Estimates, from a fitted model

For each compound: ML-estimated photoelectric work function [electron volts]; ML-estimated thermal conductivity [W/(m K)]; ML-estimated atomic volume [Å³]; ML-estimated bulk modulus [GPa]
Tl₀.₇Zn₀.₃ = 3.77 27.4 25 38.7
Cu₀.₄Mn₀.₆ = 4.22 28.0 13.4 100
In1 Sn1 (Fm-3m) = 4.16 57 27 42.6
BaFe₁.₈Co₀.₂As₂ = 3.18 2.02 20 69
BaAg₀.₆Na₀.₄SeF = 4.19 1.30 23 48.1
Ir16 Mo1 = 5.46 77 14.2 353
Sb2 W1 = 4.71 10.0 22 128
Ta₀.₉₉Nb₀.₀₁ = 4.39 59 18.1 197
Sc2 Se3 = 4.67 2.88 24 56
Zr7P4Co = 3.82 9.9 17.6 143
In2PdSe5 = 5.02 1.64 25 35.3
Nd₀.₂Ba₀.₈B₆ = 2.79 18.6 11.0 150
Ge4 La1 = 4.03 20.1 21 71
La₀.₄₃Sr₀.₅₇MnO₃ = 4.82 9.9 11.4 161
Er₀.₄₉Ho₀.₅₁Pt₆ = 4.99 19.4 16.8 216
TbGa6 (Pm-3m) = 4.04 22.3 19.1 70
La₀.₇₆Sr₀.₂₄B₆ = 2.53 65 10.3 169
CuRuO3 (R-3) = 5.67 5.5 10.2 190
CH₆NPtI₃ = 4.82 1.37 18.1 13.3
Se3 Y1 = 5.07 8.5 24 48.6
B1 Ti2 (Immm) = 3.84 37.0 12.8 164
Ir1 Rh4 Se8 = 5.20 3.56 18.0 126
La₀.₁₄Sr₀.₈₆B₆ (Pm-3m) = 2.84 17.2 10.6 163
Er1 Ge1 Li1 = 3.05 2.76 19.6 68
Ti₀.₉₂W₀.₀₈C = 4.27 32.1 10.5 252
Al1 C3 Cl5 N1 S1 Te1 = 5.37 1.13 24 10.2
Sr3PbS = 2.66 0.83 34 39.3
Pt5 Si2 = 5.17 13.0 14.5 232
Li7SnCNCl4 = 4.07 1.19 16.4 29.4
Zr0.8Hf0.2Se2 = 5.32 3.81 25 36.1
In2 Na1 O4 = 4.66 5.8 12.5 123
CsRe10Si6As2Ru2 = 3.58 8.1 15.8 189